These calculated values have been blurred a little, so none is exact.

The approximate r²SCAN value of the (3-/2-) level relative to the valence band maximum for a germanium–vacancy defect pair (Ge_Al–Va_N) in AlN (remark: a lower state of Ge_Al–v_N(-3) may be missing) is about 3.9 eV.
For reference, the approximate HSE06 (+/2+) level relative to the valence band maximum for an oxygen divacancy (Va_O–Va_O) in baddeleyite-type HfO2 is about 3.17 eV.
The approximate r²SCAN data give the (0/+) level relative to the valence band maximum for a gallium–oxygen defect pair (Ga_Al–O_i) in α-Al2O3 as 0.59 eV.
Next is a carbon–vacancy defect pair (C_N–Va_O) in sinoite (Si2N2O), where approximate r²SCAN puts the (0/+) level relative to the valence band maximum at 1.6 eV.
The approximate HSE06 number for the (-/+) level relative to the valence band maximum of a vacancy of La next to a vacancy of O in hexagonal La2O3 (P-3m1) (remark: the host may rearrange around v_La–v_O(+1)) is about 1.58 eV.
Question: For Zn on Ga's site next to a vacancy of Ga in InGaZnO4 (P2/m, an ordered alloy) (remark: the host may rearrange around Zn_Ga–v_Ga(+2); Zn_Ga–v_Ga(+2) has rearranged away from the named sites; Zn_Ga–v_Ga(+1) can rearrange into a lower defect; the host may rearrange around Zn_Ga–v_Ga(+1)), what is the (+/2+) level relative to the valence band maximum in approximate HSE06? Answer: 0.66 eV.
If approximate HSE06 is used for a phosphorus–oxygen defect pair (P_Si–O_i) in beta-Si3N4, the resulting (-/0) level relative to the valence band maximum is about 1.38 eV.
Density functional theory with approximate HSE06 puts the (+/4+) level relative to the valence band maximum for a carbon–zirconium defect pair (C_O–Zr_Ga) in monoclinic Ga2O3 (remark: C_O–Zr_Ga(+4) has rearranged away from the named sites; C_O–Zr_Ga(+4) may not be converged) at 1.90 eV.
Density functional theory with approximate HSE06 puts the (2-/0) level relative to the valence band maximum for a silicon–oxygen defect pair (Si_C–O_i) in 4H-SiC (P63mc) at about 2.79 eV.
For the (3-/-) level relative to the valence band maximum of a carbon–hydrogen defect pair (C_Si–H_i) in beta-Si3N4, approximate PBE0 yields 4.85 eV.
Here the (2-/0) level relative to the valence band maximum for a boron–sodium defect pair (B_Si–Na_i) in alpha-quartz SiO2 (remark: the host may rearrange around B_Si–Na_i(-2); some electrons of B_Si–Na_i(-2) may be the host's own) is given by approximate PBE0 as about 7.9 eV.
The short answer is that the approximate HSE06 (-/+) level relative to the valence band maximum for a sulfur–nitrogen defect pair (S_O–N_i) in monoclinic HfO2 (remark: S_O–N_i(+1) can rearrange into a lower defect; S_O–N_i(-1) can rearrange into a lower defect; S_O–N_i can rearrange into a lower defect; a level of S_O–N_i may be missing) is about 3.3 eV.
Based on approximate HSE06, the (2-/+) level relative to the valence band maximum for a silicon–vacancy defect pair (Si_Al–Va_Al) in rhombohedral AlLaO3 (R-3c) (remark: the host may rearrange around Si_Al–v_Al(+1)) is estimated at 0.55 eV.
Evaluating the (2-/0) level relative to the valence band maximum for Si on C's site next to Sn on C's site in C (Fd-3m) (remark: Si_C–Sn_C(-2) may not be converged) with approximate HSE06 gives 4.7 eV.
